{"compound": "largely disordered PtY/amorphous HfO2 interface, with 4.5 O/nm² at the interface", "method": "ML-r²SCAN", "remark": "a learned potential made the glass", "work of separation with slabs frozen at the interface geometry [J/m²]": 3.74}
{"compound": "cubic CrMnIrGe", "space_group": "F-43m, cubic", "method": "ML-r²SCAN", "shear modulus of elasticity [GPa]": 71}
{"compound": "monoclinic Ca2WO5", "space_group": "C2/m, monoclinic", "method": "ML-r²SCAN", "remark": "without LO-TO splitting", "ω_max(Γ) [cm-1]": 942}
{"compound": "C15H21Br3", "space_group": "R3", "method": "ML-r²SCAN+rVV10", "CBM effective mass [m_0]": 3.1}